# A fitted model's guesses for known or invented materials (not simulated directly)

Ag3 Pd2 Y3 in P-62m by ML-r2SCAN meta-GGA → plasma frequency 3.78 eV